Predictions of a model fitted to DFT for real and hypothetical materials:

Al$_{9}$Co$_{2}$Ag$_{23}$Sn [P1, No. 1], (001) slab
functional: ML-r2SCAN meta-GGA
work function: 4.41 eV

amorphous La–Y–Sr–O–N (25.6 at.% La, 15.9 at.% Y, 2.6 at.% Sr, 38 at.% O and 17.9 at.% N)
functional: ML-r²SCAN+rVV10
remark: a learned potential made the glass
density: 5.63 g/cm³

hexagonal Mn$_{5}$Ge$_{3}$(0001) on a ZrSi2-type HfGe$_{2}$(010) substrate
functional: ML-r²SCAN+rVV10
remark: this method failed a lab check
work of separation: 2.80 J/m²

MgZn$_{3}$Te$_{4}$ [I$\bar{4}$2m, No. 121], Vac$_{Zn}$ defect
functional: ML-HSE06 hybrid DFT
remark: further charges may be stable
transition level above valence band (0/-1): 0.44 eV

SrHgF$_{4}$ [Cmc2$_{1}$, No. 36], (110) slab
functional: ML-r²SCAN+U
surface energy: 0.44 J/m²

LiNbI$_{6}$ [R$\bar{3}$, No. 148], (10$\bar{1}$4) slab, from the bulk band edges
functional: ML-r2SCAN meta-GGA
ionization energy: 6.27 eV

AgGeSbSe$_{3}$ [P3$_{1}$, No. 144], temperature: 300
functional: ML-r²SCAN+rVV10
mean lattice thermal conductivity with one isotope of each element at 300 K by the Boltzmann equation in r2SCAN: 0.50 W/(m K)

Ge$_{2}$Si [P4$_{3}$2$_{1}$2, No. 96], (100) slab
functional: ML-RPBE
adsorption energy of CO by RPBE: -0.55 eV

Sr$_{2}$Ca$_{2}$H$_{8}$SO$_{7}$ [Pa$\bar{3}$, No. 205]
functional: ML-HSE06 hybrid DFT
predicted band gap: 5.06 eV

Al$_{0.6875}$In$_{0.3125}$Sb/Al$_{0.125}$Ga$_{0.875}$As$_{0.375}$Sb$_{0.625}$ heterojunction, (001) orientation, at the in-plane lattice constant of InP
functional: ML-HSE06 with spin–orbit coupling
remark: this method failed a lab check
hole barrier from the first layer into the second: 0.20 eV

Al$_{0.3125}$In$_{0.6875}$As/Hg$_{0.5625}$Cd$_{0.4375}$S$_{0.875}$Te$_{0.125}$ heterojunction, (001) orientation, at the in-plane lattice constant of Hg$_{0.25}$Mg$_{0.75}$Se
functional: ML-HSE06 with spin–orbit coupling
remark: this method failed a lab check
hole barrier from the first layer into the second: 0.44 eV

MgAl$_{2}$GeSb$_{4}$P$_{22}$ [Pna2$_{1}$, No. 33]
functional: ML-r2SCAN meta-GGA
electron effective mass: 0.73 electron masses